ML-r2SCAN+rVV10 and r2SCAN gives CaSrZnP2 (Cmc21) a highest figure of merit for piezoelectric energy harvesting of 12.77 GPa.
ML-r2SCAN predicts that Y3Au3CuZn2 (P-62m) has a CIE L* of 78.4.
ML-r2SCAN+rVV10 predicts that Ca5ZnSn2PbS11 (P21/c) (temperature: 300 K) has a median velocity of the phonons responsible for heat conduction of 2.01 km s⁻¹.
ML-r2SCAN gives Ta5W (C2/m) a DOS at EF with SOC of 1.07 per eV per atom.